All values below are estimates from a machine-learned model of what the named method would give, not calculations or measurements. Some random noise has been added.

The table lists the ML-HSE06 binding energy (cost of moving the two defects far apart, all species neutral) for Fe at an interstitial site next to the Pt_i defect in bulk 2H-MoS2 as 1.3 eV.
The ML-HSE06 functional places the pair binding energy (neutral charge states, negative if unbound) for one Na atom in place of a host Ge atom adjacent to the Sr-on-Si substitution in SiGe (F-43m) at 3.4 eV.
Density functional theory with ML-r2SCAN puts the segregation energy (minimum dopant energy over interface sites minus its energy within the semiconductor) for an interface between Y (hcp) and SiGe(001) containing Be substituting for Si (remark: an idealized interface) at about -1.5 eV.
The value we adopt for the ML-HSE06 binding energy of the Cu-on-Ge substitution adjacent to W at a site normally held by Si in SiGe, ordered as zinc blende (the real alloy is random) (remark: all defects neutral) is about 1.12 eV.
Here the segregation energy per atom (most stable interface position minus a position inside the semiconductor) for the TiOs/Si(111) heterointerface hosting one vanadium atom in an interstitial position (remark: an idealized interface) is given by ML-r2SCAN as -2.1 eV.
For the B-on-Si substitution at the interface of Si(111) with an overlayer of MoAl5 (remark: an idealized interface), the segregation energy (energy change on moving the dopant from inside the semiconductor to its most stable interface site) expected from ML-r2SCAN is -0.6 eV.
The ML-r2SCAN data give the dopant segregation energy (best interface site relative to the semiconductor interior, negative if the interface is preferred) for the F interstitial located at the Si(001)/ZrGe2 boundary (remark: an idealized interface) as -1.56 eV.
At the ML-HSE06 level, the neutral complex binding energy for the nearest-neighbour configuration of one Sn atom in place of a host Mo atom and Ru occupying one Mo site in bulk 2H-MoS2 is 0.6 eV.
The ML-r2SCAN+rVV10 number for the interfacial work of separation (both surfaces relaxed, impurity retained by the one that binds it more strongly) of Au(111) in contact with rutile-type RuO2(100) across an interface containing an amount of Cr equivalent to 1/2 ML (remark: this method has passed no lab check, and failed one on pairs that react) is about 1.5 J/m².
For the best-site segregation energy (interface minus semiconductor interior) for the S_Si substitutional defect where Nb4N5 meets Si(001) (remark: an idealized interface), the ML-r2SCAN value is -1.98 eV.
The short answer is that the ML-HSE06 incremental binding energy (separate cluster and interstitial minus the combined complex, all neutral) for a dopant-vacancy complex of composition ZnV in silicon with an interstitial Al atom attached is about 4.77 eV.
The ML-r2SCAN data give the interfacial work of separation (both surfaces relaxed, impurity retained by the one that binds it more strongly) for the Rh(111)/La2SiO5(100) (X1 oxyorthosilicate structure) junction incorporating B at 9.5 atoms per nm² (remark: not checked against measurements) as about 1.7 J/m².
The table lists the ML-HSE06 pair binding energy (neutral charge states, negative if unbound) for the Ti interstitial immediately neighbouring the Au_i defect in diamond as about 3.0 eV.
The ML-HSE06 number for the defect-pair binding energy (all species neutral, positive for attraction) of the nearest-neighbour configuration of S at an interstitial site and substitutional Sb on the C site in C (Fd-3m) is 5.2 eV.
